Machine-learning estimates, not calculations

According to ML-HSE06, a complex of the F-on-N substitution and a single Ni interstitial at nearest-neighbour separation in wurtzite GaN has a binding energy (positive if they attract) (F_N(+2) + Ni_i(+1) → F_N–Ni_i(+3)) of -1.18 eV.
At the ML-predicted HSE06 level, a nearest-neighbor pair of substitutional Pd on the Si sublattice and Fe substituting for Si in silicon (remark: shallow levels aren't counted) shows a transition level for +1/0 relative to the VBM of 0.28 eV.
According to estimated HSE06, Sn on Hf's site next to Te on O's site in monoclinic HfO2 has a pair binding energy at total charge -2 of 0.81 eV.
According to ML-HSE06, a single Ga atom replacing O next to P at a site normally held by Al in sapphire (Al2O3) (remark: shallow levels aren't counted) has a thermodynamic +7/+5 level above the valence band of 0.97 eV.
According to ML-estimated r2SCAN, Sn on the Si site paired with a Si vacancy in the +4 charge state in 3C-SiC has a migration barrier of 6.14 eV.
According to ML-HSE06, an extra, interstitial Li atom beside a F interstitial in α-quartz SiO2 (P3221) has a complex binding energy, F_i(0) + Li_i(+1) → F_i–Li_i(+1) of 0.21 eV.